Estimates from a network trained on simulations for materials that may not exist (not calculations)

When the (10-10) surface of Pd2SnS (P-6m2) is calculated with ML-r²SCAN, the workfunction is 4.8 eV.
When the (11-1) surface plane of monoclinic BaAgB3S6 (No. 9) is calculated with ML-r²SCAN, the E_vac − E_VBM is 5.6 eV.
When amorphous Ti-Y (26 at.% Y, balance Ti) is calculated with ML-r²SCAN (remark: a learned potential made the glass), the density is 4.5 g/cm3.
We ran an ML model of a dielectric-dependent hybrid + SOC on a CaZrO3/AgNbO3 heterostructure, strained to LaInO3 (001) (remark: this method failed a lab check) and found that its Ec(AgNbO3) - Ec(CaZrO3) is -2.6 eV.
When the (110) surface plane of cubic Mo2Ni3P (No. 212) is calculated with ML-r2SCAN+rVV10, the E_surf is 2.9 J m⁻².
We ran ML-r2SCAN+rVV10 on amorphous Nb-Y-O (cation ratio Nb:Y = 81:19) (remark: a learned potential made the glass) and found that its formation energy relative to the pure elements is -3.0 eV/atom.
When hexagonal DyCuSb3As6 (No. 194) is calculated with ML-r²SCAN, the intrinsic resistivity at 300 K is 79 uOhm cm.
When a GaF3 (11-20)/CaMg2As2 (10-11) stack is calculated with ML-r2SCAN+rVV10 with HSE06 band edges, the Ev(GaF3) - Ev(CaMg2As2) is -6.6 eV.
When amorphous In50Al26Mg24 oxide is calculated with ML-r2SCAN+rVV10 (remark: a learned potential made the glass), the elastic modulus is 118 GPa.
When Rh (100)/single-layer PdS2 is calculated with ML-r2SCAN+rVV10, the unrelaxed interfacial cleavage energy is 2.5 J m⁻².
We ran ML-r2SCAN+rVV10 on monoclinic Na2Hg2Se2S (No. 12) and found that its hole effective mass mp* is 0.8 m_0.
When amorphous Se-Sb-As-Si (27 at.% Sb, 25 at.% As and 6 at.% Si, balance Se) is calculated with ML-r2SCAN+rVV10 (remark: a learned potential made the glass), the elastic modulus is 20 GPa.
We ran ML-r²SCAN on amorphous silicon yttrium aluminum oxide (Si0.39Y0.31Al0.3O1.695) (remark: a learned potential made the glass) and found that its predicted band gap including tail states is 4.6 eV.
We ran ML-r²SCAN on La4MgInAs2Au2 (I4/mcm) and found that its bulk elastic modulus is 65 GPa.
When orthorhombic disodium ditelluride (No. 55) is calculated with ML-HSEsol, the high-frequency dielectric constant ε∞ is 7.3.
When a chlorine-for-sulfur substitution (Cl_{S}) in tetragonal Cd2SeS (No. 115) is calculated with ML-r2SCAN+rVV10 with HSE06 band edges (remark: further charges may be stable), the (0/-1) charge transition level above the VBM is 2.1 eV.